Values estimated by a neural network (not simulated directly)

Calculations on a H interstitial defect in β-silicon triboride with ML-r²SCAN, against HSE06's band edges yield a deepest defect level measured from the nearest band edge of 0.462 eV.

With ML-r²SCAN+rVV10, against HSE06's band edges, we obtain for a Cl interstitial defect in Sb₄Se₃S₃ (Pmc2₁) a deepest defect level measured from the nearest band edge of 0.51 eV.

With ML-r²SCAN+rVV10, against HSE06's band edges, we obtain for a Mg atom occupying a Zr lattice site in Rb₃ZrBi₃ (Cmce) a deepest defect level measured from the nearest band edge of 0.380 eV.

Calculations on a Cl interstitial defect in cobalt triarsenide (CoAs₃) (Im-3) with ML-r²SCAN, against HSE06's band edges yield a deepest defect level measured from the nearest band edge of 0.173 eV.

Calculations on a P atom occupying a S lattice site in Ga₂SiS (I-42d) with ML-r²SCAN, against HSE06's band edges yield a deepest defect level measured from the nearest band edge of 0.271 eV.

With ML-r²SCAN, against HSE06's band edges, we obtain for a Fe atom occupying an Al lattice site in ZnAlAsO (R3m) a deepest defect level measured from the nearest band edge of 0.387 eV.

With ML-r²SCAN, against HSE06's band edges, we obtain for an Al atom occupying an O lattice site in MgZn₇O₈ (P3m1) a deepest defect level measured from the nearest band edge of 1.02 eV.

Calculations on an Ag atom occupying a Zn lattice site in ZnGaAlO₄ (Imma) with ML-r²SCAN, against HSE06's band edges yield a deepest defect level measured from the nearest band edge of 2.24 eV.